Calculated results with some random noise added

We ran approximate HSE06 on a nearest-neighbor pair of a H atom at an interstitial site and a vacant O site in monoclinic HfO2 [P21/c] and found that its transition level for -1/-2 relative to the VBM is 5.86 eV.
We ran approximate HSE06 on the nearest-neighbour configuration of substitutional O on the F site and the La-on-Ca substitution in CaF2 [Fm-3m] (remark: the host may rearrange around La_Ca–O_F(+2)) and found that its position of the +2/+1 level above the VBM is 1.11 eV.
When Zn at a Ga site beside Be on the Ga site in wurtzite GaN is calculated with approximate HSE06, the transition level above valence band (-1/-2) is 1.47 eV.
We ran approximate HSE06 on aluminum replacing a silicon atom paired with an arsenic atom occupying a silicon site in α-quartz SiO2 and found that its thermodynamic charge transition level (0/-2) from the valence band is 5.39 eV.
When a complex of a C_P substitution and a C_P substitution in zinc-blende InP is calculated with approximate HSE06 (remark: at or just beyond a band edge in HSE06), the energy of the +4/+2 transition above the valence band top is 0.08 eV.
When the 1NN complex of the N_O substitutional defect with a single Ge atom replacing La in hexagonal La2O3 [P-3m1] is calculated with approximate HSE06, the transition level for +2/0 relative to the VBM is 1.51 eV.
When N on the O site paired with Si substituting for Hf in Hf0.5Zr0.5O2 in hafnia's polar orthorhombic form, with Hf and Zr in alternate (001) planes is calculated with approximate HSE06 (remark: N_O–Si_Hf(+5) has rearranged away from the named sites; N_O–Si_Hf(+5) may not be converged; N_O–Si_Hf(+4) has rearranged away from the named sites), the transition level above valence band (+5/+4) is 0.82 eV.
We ran approximate HSE06 on a nearest-neighbor pair of a vacant P site and Mg substituting for Ga in zinc-blende GaP [F-43m] and found that its location of ε(+2/0) above the valence band edge is 0.27 eV.
When the P_Si substitutional defect in the first coordination shell of a vacant Si site in ZrSiO4 [I41/amd] is calculated with approximate HSE06 (remark: the host may rearrange around P_Si–v_Si(+2); P_Si–v_Si(+1) can rearrange into a lower defect; the host may rearrange around P_Si–v_Si(+1); P_Si–v_Si can rearrange into a lower defect; a lower state of P_Si–v_Si(+2) may be missing), the ε(+2/+1) − E_V is 1.31 eV.
When the Si_Al-Si_Al complex in θ-Al2O3 is calculated with approximate HSE06, the 0/-2 charge-state transition energy above the VBM is 6.16 eV.
We ran approximate HSE06 on C replacing a Si atom next to Si in place of one C atom in 4H-SiC and found that its +1/0 ionization level above the VBM is 0.64 eV.
We ran approximate HSE06 on tantalum at a zirconium site beside magnesium substituting for zirconium in monoclinic ZrO2 [P21/c] and found that its -1/-2 ionization level above the VBM is 4.94 eV.
We ran approximate HSE06 on C on the O site in rutile SnO2 [P42/mnm] (remark: C_O(+4) may not be converged; the host may rearrange around C_O(+4)) and found that its energy of the +4/+2 transition above the valence band top is 1.35 eV.
When B in place of one C atom paired with a C interstitial in C [Fd-3m] is calculated with approximate HSE06, the ε(0/-1) − E_V is 2.46 eV.
When Te on Si's site in silicon is calculated with approximate HSE06, the ε(+2/+1) − E_V is 0.44 eV.